formula  symmetry  system  theory  remark  result
K2Ni2Si8O19  C2  -  ML-DFT (r2SCAN)  -  static dielectric constant ε0 5.94
Mn2Co4AlGe  R-3m  -  ML-DFT (r2SCAN)  -  predicted band gap Eg 0.00 eV
LiCaCuSnS4  I-4  -  ML-DFT (r2SCAN)  without LO-TO splitting  highest-frequency Γ mode without LO–TO splitting 379 1/cm
indium(I) iodide (InI)  Cmcm  H interstitial defect  an ML model of the study of a defect (r²SCAN, against HSE06's band edges)  further charges may be stable  mid-gap defect formation energy in the most favourable chemical-potential limit 1.70 eV
Ti3Pd5 contact on 3C-SiC(100)  -  -  ML-r²SCAN with HSE06 band edges  this method failed a lab check  electron injection barrier 0.52 eV
Rb2Ta3S6  P-62m  -  ML-DFT (r2SCAN)  -  resistivity ρ at 300 K 104 μΩ-cm
Cd9O4Cl10  P4/n  -  ML-r²SCAN+rVV10  -  predicted band gap Eg 2.58 eV
Cs2(SH)(OH)  P42/m  -  ML-hybrid DFT (HSE06)  -  predicted band gap Eg 4.36 eV
N-phase sodium niobium oxide(11-20) surface  -  -  ML-r²SCAN+rVV10  -  surface formation energy 1.27 J/m2
LiCaP  F-43m  -  ML-DFT (r2SCAN)  -  hole effective mass mh* 1.52 m0
amorphous Sn-Zr-In-O (cation ratio Sn:Zr:In = 73:18:9)  -  -  ML-r²SCAN+rVV10  a learned potential made the glass  energy of formation -2.08 eV atom⁻¹
InMoO4  P-3m1  substitutional Ta impurity at the In site  an ML model of the study of a defect (r²SCAN, against HSE06's band edges, with one trapped carrier's self-interaction removed)  further charges may be stable  mid-gap defect formation energy in the most favourable chemical-potential limit 2.28 eV
RbKF2  R-3m  -  ML-DFT (r2SCAN)  -  electronic dielectric constant 1.97
Pt2TiO6  Pnn2  O interstitial  ML-r²SCAN with HSE06 band edges  further charges may be stable  charge-state transition level (+/0) referenced to the VBM 0.63 eV
RhSbAs  P21/c  H interstitial defect  ML-hybrid DFT (HSE06)  further charges may be stable  charge-state transition level (+/0) referenced to the VBM 0.48 eV
CaCu2GeSe4  I-42m  antisite Ca on the Cu sublattice  ML-r²SCAN with HSE06 band edges  further charges may be stable  acceptor ionization energy (0/-) 1.42 eV